However they are worded, all statements below give machine-learned estimates of the named method's results, not calculations or measurements. Some random noise has been added.

Our ML-r2SCAN estimate of the dopant segregation energy for one Pt atom in an interstitial position where Er5Si3 meets Ge(100) (remark: an idealized interface) is about -3.4 eV.
The value we adopt for the ML-HSE06 binding energy (positive if they attract) (between neutral defects) of the Cu-Cr pair (Cu_Si–Cr_i) in diamond cubic elemental silicon (Fd-3m, no. 227) is 2.1 eV.
The ML-r²SCAN+rVV10 prediction for the relaxed work of separation of the interface between Cu(001) and ζ-Fe2N-structured Mo2C(111) containing H at 4.1 atoms per nm² (remark: this method has passed no lab check, and failed one on pairs that react) is about 2.84 J/m^2.
The short answer is that the ML-r²SCAN+rVV10 interfacial work of separation (both surfaces relaxed, impurity retained by the one that binds it more strongly) for the Sn(100)/ZrO2(210) (polar orthorhombic hafnia type) interface after the addition of B at a coverage of 1.33 ML (remark: this method failed a lab check: a work of adhesion's change between two substrates) is 1.0 J/m^2.
Estimated interfacial work of separation (both surfaces relaxed, impurity retained by the one that binds it more strongly) for a layer of Pb(001) on a substrate of X2 oxyorthosilicate-structured Y2SiO5(001) with O at 0.33 monolayer coverage sandwiched between them (remark: this method failed a lab check: a work of adhesion's change between two substrates) (ML-r²SCAN+rVV10): 1.2 J/m^2.
The work of separation after relaxation obtained with ML-r2SCAN for a layer of NiAl(110) on a substrate of C40-structured VSi2(11-21) with N at an areal density of 11.4 nm^-2 sandwiched between them (remark: not checked against measurements) is about 0.8 J/m^2.
We report the ML-r²SCAN+rVV10 relaxed separation work for Mo(110) in contact with rock salt-structured ZrC(110) across an interface containing 11.2 Zr atoms per square nanometre (remark: this method has passed no lab check, and failed one on pairs that react) as 3.7 J/m^2.
At the ML-HSE06 level, the total binding energy (energy released on assembling the neutral cluster from isolated neutral defects) for the SSeV complex in germanium (Ge) is 4.7 eV.
System: a vacancy of C next to Zr on Si's site in 4H-SiC (P63mc); functional: ML-HSE06; binding energy (positive if they attract) (between neutral defects): 2.4 eV.
Going by ML-r²SCAN+rVV10, the relaxed film-substrate work of separation for a layer of Au(001) on a substrate of spinel-structured MgGa2O4(001) with 1.0e15 atoms/cm² of Zr sandwiched between them (remark: this method failed a lab check: a work of adhesion's change between two substrates) should be about 2.5 J/m^2.
For a complex of an indium-on-silicon substitution and a hafnium interstitial in zinc blende SiGe (F-43m, an ordered alloy), we find the ML-HSE06 pair binding energy for neutral pair from neutral constituents (energy cost of separating the pair) to be 1.3 eV.
The ML-r²SCAN+rVV10 result for the work of separation after relaxation of the NiAl(110)-on-rhenium diboride-structured ReB2(11-20) interface carrying C at 0.33 monolayer coverage (remark: this method has passed no lab check, and failed one on pairs that react) is about 3.9 J/m^2.
The ML-r2SCAN result for the work of separation after relaxation of the Ni(001)-on-Pd-terminated delafossite-structured PdCoO2(0001) interface carrying 9.4e14 atoms/cm² of C (remark: not checked against measurements) is 3.82 J/m^2.
In this work, the pair stabilization energy (energy saved by combining two neutral defects into a neutral complex) for the nearest-neighbour pair of Sb on the S sublattice and one C atom in place of a host S atom in ML WS2 at the ML-HSE06 level is 1.17 eV.
The ML-r2SCAN value of the relaxed adhesion energy (work per area to split the interface, minimized over which surface keeps the impurity) for the CuZn(110)/rock salt-structured ZrN(001) boundary decorated with Cl at 2.1 atoms per nm² (remark: not checked against measurements) is about 0.4 J/m^2.
The ML-r2SCAN data give the segregation energy (negative when the best interface site is more stable than a site inside the semiconductor) for one W atom in an interstitial position at the Si(111) face beneath a layer of Ga (remark: an idealized interface) as about -2.3 eV.
